Note: every value here is a machine-learned estimate of the named method's result; none was calculated or measured. Some random noise has been added.

Note on the F-Pd pair (F_i–Pd_i) in diamond-cubic germanium: pairing energy (neutral pair from neutral constituents, positive = bound) with estimated HSE06 is about 1.03 eV.
In estimated HSE06, the complex binding energy (positive if bound) for neutral pair from neutral constituents associated with Sc at a substitutional site complexed with Au at a substitutional site in silicon (Si) is 1.47 eV.
Within estimated HSE06, the E_bind for neutral pair from neutral constituents (isolated defects minus complex) for a C–Cu defect pair (C_{Ge}–Cu_{Ge}) in α-Ge comes to 0.28 eV.
If estimated HSE06 is used for Ge containing oxygen at an interstitial site attached to the In4V cluster, the resulting interstitial detachment energy (cost of moving the added interstitial far from the cluster, all species neutral) is 2.98 eV.
Going by estimated HSE06, the E_bind (neutral defects, > 0 is attractive) for a pair made of a substitutional Mg dopant and the Hf interstitial in diamond-cubic Ge (No. 227) should be 2.3 eV.
When a monovacancy with two Se and two Bi substituted in its first shell in diamond cubic Si (Fd-3m) (remark: all defects neutral) is treated with estimated HSE06, the total binding energy is 9.4 eV.
Going by estimated HSE06, the binding energy (positive if they attract) (between neutral defects) for a nearest-neighbor Ba_Si–S_Ge pair in zinc-blende Si0.5Ge0.5 (chemically ordered alloy) should be 3.1 eV.
Here the full dissociation energy (cost of separating the cluster into a vacancy and individual dopants, all neutral) for the PBiV complex in α-germanium is given by estimated HSE06 as 3.3 eV.
The trapping energy (energy released when the neutral cluster binds one more neutral interstitial) obtained with estimated HSE06 for the complex formed when an extra titanium atom between lattice sites joins a dopant-vacancy complex of composition Sn2V in diamond-cubic Ge (Fd-3m) is 2.2 eV.
[estimated HSE06] The binding energy (positive if they attract) (between neutral defects) for Ag on Ge's site next to interstitial B in diamond-cubic Ge (Fd-3m) is about 2.3 eV.
If estimated HSE06 is used for the In–In complex (InGe–InGe) in zinc-blende Si0.5Ge0.5 (an ordered alloy), the resulting Eb for neutral defects (energy released on pairing) is 0.40 eV.
